Approximate values: calculated results with some random noise added.

Approximate HSE06 | the complex formed by a substitutional aluminum impurity at the silicon site and a substitutional nitrogen impurity at the oxygen site in hafnon (hafnium silicate) (remark: the host may rearrange around Al_Si–N_O(+2)) | (2+/3+) charge transition level above the VBM | 1.7 eV
Question: For Al on Sc's site in cubic Sc2O3 (Ia-3), what is the (0/+) charge transition level above the VBM in approximate HSE06? Answer: about 0.7 eV.
Within the approximate HSE06 approximation, the (2-/-) charge transition level above the VBM for the complex formed by a substitutional titanium impurity at the silicon site and a carbon interstitial in 4H-silicon carbide (P63mc) takes the value about 2.86 eV.
The approximate HSE06 data give the (0/+) charge transition level above the VBM for the complex formed by a substitutional germanium impurity at the aluminum site and a substitutional magnesium impurity at the aluminum site in corundum (alumina) as 0.34 eV.
For a system consisting of the complex formed by a substitutional strontium impurity at the hafnium site and a substitutional tantalum impurity at the hafnium site in ferroelectric orthorhombic hafnium oxide (remark: the host may rearrange around Sr_Hf–Ta_Hf(+2); the host may rearrange around Sr_Hf–Ta_Hf(+1)), the approximate HSE06 (+/2+) charge transition level above the VBM is 0.90 eV.
Property: (+/2+) charge transition level above the VBM; system: the complex formed by a substitutional indium impurity at the hafnium site and the copper interstitial in baddeleyite-type hafnium oxide; approximate PBE0 value: about 1.02 eV.
Going by approximate r2SCAN, the (-/0) charge transition level above the VBM for the complex formed by a substitutional titanium impurity at the hafnium site and an oxygen-site vacancy in zircon-type hafnium silicate should be about 3.49 eV.
We report the approximate r2SCAN (3-/2-) charge transition level above the VBM for the complex formed by a substitutional gallium dopant and a vacancy in alpha-germanium as about 0.8 eV.
The short answer is that the approximate HSE06 (3-/2-) charge transition level above the VBM for C on N's site next to a vacancy of B in h-BN (P63/mmc) (remark: C_N–v_B(-3) may not be converged; C_N–v_B can rearrange into a lower defect) is about 5.4 eV.
Density functional theory with approximate PBE0 puts the (-/0) charge transition level above the VBM for B on Al's site next to Li on Al's site in wurtzite AlN (P63mc) at about 1.3 eV.
For the (4-/3-) charge transition level above the VBM for the complex formed by a substitutional aluminum impurity at the silicon site and a silicon-site vacancy in 4H-silicon carbide (remark: Al_Si–v_Si(-4) may not be converged; Al_Si–v_Si can rearrange into a lower defect), the approximate HSE06 value is 3.22 eV.
Next is O on P's site next to a vacancy of In in zinc-blende InP (F-43m) (remark: O_P–v_In can rearrange into a lower defect), where approximate HSE06 puts the (2-/-) charge transition level above the VBM at about 0.6 eV.
For reference, the approximate HSE06 (4-/2-) charge transition level above the VBM for the complex formed by a substitutional magnesium impurity at the hafnium site and a substitutional magnesium impurity at the hafnium site in o-hafnium oxide (Pca21) (remark: Mg_Hf–Mg_Hf(-4) may not be converged) is 1.8 eV.
Using approximate HSE06, we find that the (2-/0) charge transition level above the VBM for the complex formed by a substitutional calcium impurity at the hafnium site and a substitutional nitrogen impurity at the oxygen site in baddeleyite-type hafnium oxide is 2.72 eV.
The approximate r2SCAN (+/3+) charge transition level above the VBM for Ga on Si's site next to N on O's site in alpha-quartz SiO2 (P3221) (remark: the host may rearrange around Ga_Si–N_O(+3); Ga_Si–N_O(+3) may not be converged) is about 0.6 eV.
The approximate HSE06 data give the (0/+) charge transition level above the VBM for the complex formed by a substitutional scandium impurity at the silicon site and a substitutional titanium impurity at the silicon site in 4H-silicon carbide (remark: at or just beyond a band edge in HSE06) as -0.09 eV.
